Estimates, from a fitted model

# ML-estimated band gap energy [eV]; ML-estimated shear modulus [GPa]; ML-estimated volume per atom [Å³]
Y0.45Al0.55N (P63mc) = 3.9 78 12.73
CdO0.6Se0.4 = 1.5 20.3 19.36
EuBiW$_{1.96}$Os$_{0.04}$O$_{9}$ = 3.6 46.1 13.82
Co$_{3}$PO$_{6}$ = 3.4 49.9 10.86
Ga$_{0.7}$Co$_{0.3}$N = 2.0 87 11.31
AgSc$_{0.9}$Ca$_{0.1}$O$_{2}$ = 3.9 42.5 13.74
RbSnBiS4 = 1.7 13.2 28.3
Cu$_{3}$KSe$_{5}$Y$_{2}$ = 1.7 25.5 22.7
Mn2.81Sn0.19O4 = 2.2 55 10.78
In$_{2}$Os = 0.13 71 19.15
Cr(CuO)$_{3}$ = 1.9 39.6 11.65
tetragonal Cs$_{2}$Hg$_{6}$O$_{7}$ (P4$_{2}$nm) = 2.2 14.2 19.48
Al$_{0.06}$CdGa$_{1.94}$S$_{4}$ = 3.5 23.6 22.4
Sr2V2HO9 = 2.8 28.9 13.34
K2Li3GeP3 = 1.9 23.1 21.0
Na$_{2}$SiSe$_{3}$S$_{3}$ = 2.5 11.4 24.1
Na$_{2.91}$Li$_{0.09}$Sb = 1.1 13.3 29.0
In$_{0.53}$Ga$_{0.3515}$Zn$_{0.0185}$Al$_{0.1}$As = 1.0 34.2 25.3
Co3SbS3 = 0.45 55 15.61
In$_{3}$Fe$_{2}$Sb$_{7}$O$_{24}$ = 2.2 78 11.84
monoclinic Cu$_{3}$Si$_{0.1}$Sn$_{0.9}$P$_{7}$ (P2$_{1}$/m) = 1.1 48.7 17.81
cubic K$_{2}$NiSi$_{5}$O$_{12}$ (Ia$\bar{3}$d) = 5.0 31.6 14.31
BiPSe$_{4}$ = 1.3 13.1 27.0
ZnCu2SnSe0.4S3.6 = 1.4 28.9 20.3
LiZnAsO$_{3}$ = 4.0 26.6 13.09
Tl$_{2}$NiSnSe$_{4}$ = 0.9 13.6 26.0
LiSi0.1Ge0.9SbO5 = 4.6 57 11.65
NiCdS$_{2}$ = 0.8 28.2 17.62
La3CoInO7 = 2.4 53 14.39
SrCoO$_{2}$ = 2.1 44.2 14.47
Sr$_{2}$P$_{2}$Se$_{5}$ = 2.1 16.7 26.7
Zn$_{0.98}$Fe$_{0.02}$S = 3.6 32.1 19.84